These calculated values have been blurred a little, so none is exact

Crystal  Case  Functional  Energy barrier for diffusion (excluding formation) (in all three dimensions) [eV]
zinc-blende ZnSe  -1 state of the H interstitial  approximate r2SCAN  1.29